Estimated by a model fitted to DFT

formula  theory  remark  work of separation [J/m2]
B3 BeTe(110) with a monoclinic Ga2Se3(010) overlayer  estimated r2SCAN+rVV10  -  1.04
monoclinic AlNbO4(001) with an orthorhombic ScGe(010) overlayer  estimated r2SCAN+rVV10  this method failed a lab check: work of separation  1.04
Fm-3m ZrN(100) on P42/nmc HgI2(001)  estimated r2SCAN+rVV10  this method failed a lab check: work of separation  0.89
monoclinic Lu2WO6(001) with a monoclinic As2Se3(010) overlayer  estimated r2SCAN+rVV10  -  0.4
Fm-3m Ag(110) on I4/mmm Rb2HgO2(001)  estimated r2SCAN+rVV10  this method failed a lab check: work of separation  0.49
cubic ZrO2(111) with a SnSe(100) (Pnma) overlayer  estimated r2SCAN+rVV10  -  0.4
Fm-3m VN(100) on Ima2 Ba2In2O5(100)  estimated r2SCAN+rVV10  this method failed a lab check: work of separation  2.07
trigonal Ge2As2Te5(0001) with an orthorhombic PtSi(100) overlayer  estimated r2SCAN+rVV10  this method failed a lab check: work of separation  0.81
Amm2 BaTiO3(010) on C2/c ZrMo2O8(001)  estimated r2SCAN+rVV10  -  1.12
YF3(010)–Pt(001) interface  estimated r2SCAN+rVV10  this method failed a lab check: a work of adhesion's change between two substrates  0.45
orthorhombic SrH2(001) with a face-centered cubic Pd(111) overlayer  estimated r2SCAN+rVV10  this method failed a lab check: work of separation  2.12
Fm-3m TbAs(100) on Pnma SrCaGe(001)  estimated r2SCAN+rVV10  this method failed a lab check: work of separation  1
hexagonal Co(10-11) with a rutile-type IrO2(100) overlayer  estimated r2SCAN+rVV10  -  3.39
Re-terminated ReB2(0001)–Cu(111) interface  estimated r2SCAN+rVV10  this method has passed no lab check, and failed one on pairs that react  4.06
scheelite-type CaWO4(101) with a trigonal SnSe2(0001) overlayer  estimated r2SCAN+rVV10  -  0.33
hexagonal BaAgP(10-12) with a tetragonal SrGa4(101) overlayer  estimated r2SCAN+rVV10  this method failed a lab check: work of separation  1.64
trigonal Te(10-10) with a cubic TiRu(110) overlayer  estimated r2SCAN+rVV10  this method failed a lab check: work of separation  2.64
cubic Ar(100) with a TaN(11-20) (P-6m2) overlayer  estimated r2SCAN+rVV10  this method failed a lab check: work of separation  0.18
B2 HoHg(111) with a C49 HfGe2(010) overlayer  estimated r2SCAN+rVV10  -  2.56
cubic Ba3SnO(110) with a body-centered cubic Ta(110) overlayer  estimated r2SCAN+rVV10  -  1.35
P41212 Ti5Si4(001) on Fm-3m Al(111)  estimated r2SCAN+rVV10  -  2.86
hexagonal CaIn2P2(0001) with a grossite CaAl4O7(100) overlayer  estimated r2SCAN+rVV10  -  0.85
Al-terminated AlB2(0001)–Os(0001) interface  estimated r2SCAN+rVV10  this method has passed no lab check, and failed one on pairs that react  4.27
B-terminated TiB2(0001)–V(110) interface  estimated r2SCAN+rVV10  this method has passed no lab check, and failed one on pairs that react  7.15